Ge2C4S9O3 (space group C2/c); ML-r2SCAN; cohesive energy with SOC: 4.4 eV atom⁻¹
Sc4IrPSe2 (space group No. 10); ML-r2SCAN+rVV10; cohesive energy with SOC: 5.6 eV atom⁻¹
Zr6SnSe (space group No. 200); ML-r2SCAN; cohesive energy with SOC: 5.4 eV atom⁻¹
BaAu4Ge3 (space group No. 123); ML-r2SCAN; cohesive energy with SOC: 3.7 eV atom⁻¹
NbGeInSn (space group No. 160); ML-r2SCAN; cohesive energy with SOC: 3.9 eV atom⁻¹
W6Fe5Ir (space group No. 71); ML-r2SCAN; cohesive energy with SOC: 6.2 eV atom⁻¹
W31Rh (space group No. 225); ML-r2SCAN; cohesive energy with SOC: 7.5 eV atom⁻¹
Fe4Se3S (space group P4mm); ML-r2SCAN+rVV10; cohesive energy with SOC: 4.2 eV atom⁻¹
Sn2(SeO4)3 (space group No. 2); ML-r2SCAN+rVV10; cohesive energy with SOC: 3.8 eV atom⁻¹
InCdSe2Cl (space group No. 12); ML-r2SCAN+rVV10; cohesive energy with SOC: 2.9 eV atom⁻¹
Y3Sc3Nb4Te3S3 (space group No. 139); ML-r2SCAN+rVV10; cohesive energy with SOC: 5.5 eV atom⁻¹
Cs3La2BiTe6 (space group No. 12); ML-r2SCAN+rVV10; cohesive energy with SOC: 3.5 eV atom⁻¹
C6H22YCl6I3O (space group P-1); ML-r2SCAN+rVV10; cohesive energy with SOC: 3.5 eV atom⁻¹
Ba5Hf4Se13 (space group No. 139); ML-r2SCAN+rVV10; cohesive energy with SOC: 5.2 eV atom⁻¹
Ca3CoTe (space group R3m); ML-r2SCAN+rVV10; cohesive energy with SOC: 3.4 eV atom⁻¹
Mn15Sn14S21 (space group No. 12); ML-r2SCAN; cohesive energy with SOC: 3.6 eV atom⁻¹